Machine-learning estimates, not calculations

Formula & System & Functional & Migration barrier [eV] \\
\hline
Al2O3 & Bi interstitial carrying total charge +5, θ-phase & ML-estimated r2SCAN & 2.63 \\